Estimates for ideal, clean interfaces

compound & theory & remark & work of interfacial separation [J m-2] \\
\hline
BaPd(010) on a rhombohedral LaAlO₃(10-14) substrate & ML-r²SCAN+rVV10 & this method failed a lab check: work of separation & 0.8 \\
Pmmn Cu3Al(021) on Pnma Ru4Si3(001) & ML-r²SCAN+rVV10 & - & 4 \\
HfSi₂(021) on a LiRhO₂(10-14) substrate & ML-r²SCAN+rVV10 & this method failed a lab check: work of separation & 2.3 \\
Ba₃P₄(010) on a MgF₂(110) substrate & ML-r²SCAN+rVV10 & - & 0.6 \\
TaC(100) on an In(110) substrate & ML-r²SCAN+rVV10 & - & 1.1 \\
YGa₂(11-20) on a TiSi₂(001) (Fddd) substrate & ML-r²SCAN+rVV10 & - & 2.6 \\
Ia-3 Pr2O3(110) on Pnma LaGaO3(001) & ML-r²SCAN+rVV10 & - & 1.6 \\
Pd₂Si(10-10) on a BiPO₄(10-10) substrate & ML-r²SCAN+rVV10 & this method failed a lab check: work of separation & 1.1 \\